Predictions of a model fitted to DFT for known or invented materials

NiMnLu2O6 (space group P21/c) | ML-r2SCAN+U | effective hole mass for density of states calculations: 2.05 m_0
Cs₄MoF₁₀ (space group Cm, no. 8) | ML-r2SCAN | effective hole mass for density of states calculations: 15.5 m_0
KYW₂O₈ (space group R3m, no. 160) | ML-r2SCAN | effective hole mass for density of states calculations: 7.3 m_0
Rb2LiVSe4 (space group P-1) | ML-r2SCAN+rVV10 | effective hole mass for density of states calculations: 2.81 m_0
CsRbSn2As2 (space group P3m1) | ML-r2SCAN+rVV10 | effective hole mass for density of states calculations: 0.90 m_0
YReF₇ (space group P2₁/c, no. 14) | ML-r2SCAN | effective hole mass for density of states calculations: 21.4 m_0
C₁₄H₁₂CoN₈ (space group P1̄, no. 2) | ML-r2SCAN+rVV10 | effective hole mass for density of states calculations: 9.5 m_0
HfZr7Si4O24 (space group P41212) | ML-r2SCAN | effective hole mass for density of states calculations: 7.2 m_0
Rb2Li2LuTlCd2F12 (space group P-1) | ML-r2SCAN | effective hole mass for density of states calculations: 8.7 m_0
Cs₇LiTe₁₂ (space group Cmc2₁, no. 36) | ML-r2SCAN+rVV10 | effective hole mass for density of states calculations: 3.79 m_0
orthorhombic LaLuO₃ | ML-r2SCAN | effective hole mass for density of states calculations: 3.13 m_0
Rb₄Zn₄AsP₃Se₁₂ (space group Imm2, no. 44) | ML-r2SCAN+rVV10 | effective hole mass for density of states calculations: 3.63 m_0
Na₂CuSbO₄ (space group I4̄, no. 82) | ML-r2SCAN | effective hole mass for density of states calculations: 14.4 m_0
CdZnSnTe₄ (space group I4̄, no. 82) | ML-r2SCAN | effective hole mass for density of states calculations: 1.02 m_0
Fr₂Se₃ (space group Cmc2₁, no. 36) | ML-r2SCAN+rVV10 | effective hole mass for density of states calculations: 5.9 m_0
BaV₂O₈ (space group R3̄m, no. 166) | ML-HSE06 | effective hole mass for density of states calculations: 6.3 m_0
NaAg(BF₄)₂ (space group P3̄, no. 147) | ML-r2SCAN | effective hole mass for density of states calculations: 37.7 m_0
C10H5IS3 (space group P21/m) | ML-r2SCAN+rVV10 | effective hole mass for density of states calculations: 5.5 m_0
P2H26C25Cl2O10 (space group P-1) | ML-r2SCAN+rVV10 | effective hole mass for density of states calculations: 10.8 m_0
Tl2GeClF5 (space group I4mm) | ML-r2SCAN+rVV10 | effective hole mass for density of states calculations: 3.47 m_0
ScTbS₃ (space group Cmcm, no. 63) | ML-r2SCAN | effective hole mass for density of states calculations: 0.60 m_0
CrSi17N24 (space group Pm) | ML-r2SCAN | effective hole mass for density of states calculations: 5.8 m_0
KRb3TlCdCl9 (space group P2/c) | ML-r2SCAN+rVV10 | effective hole mass for density of states calculations: 8.4 m_0
Rb₂MgZrSe₄ (space group P2/m, no. 10) | ML-r2SCAN | effective hole mass for density of states calculations: 1.28 m_0
KYSiS₄ (space group P2₁, no. 4) | ML-r2SCAN+rVV10 | effective hole mass for density of states calculations: 3.41 m_0
K₄ScPBr₁₀ (space group P2₁, no. 4) | ML-r2SCAN+rVV10 | effective hole mass for density of states calculations: 8.3 m_0
CsCuSiS₃ (space group C222₁, no. 20) | ML-r2SCAN+rVV10 | effective hole mass for density of states calculations: 4.9 m_0
Na₂MgNpSe₄ (space group P2/m, no. 10) | ML-r2SCAN | effective hole mass for density of states calculations: 2.69 m_0
Ba₂Mg₃O₅ (space group P4/nmm, no. 129) | ML-r2SCAN | effective hole mass for density of states calculations: 3.72 m_0
MgV2Br6 (space group C2/m) | ML-r2SCAN+U+rVV10 | effective hole mass for density of states calculations: 10.2 m_0
RbLi₈Sc₂BiO₁₂ (space group P1̄, no. 2) | ML-r2SCAN | effective hole mass for density of states calculations: 6.0 m_0
Ca3Sn2O7 (space group Cmc21) | ML-r2SCAN | effective hole mass for density of states calculations: 10.4 m_0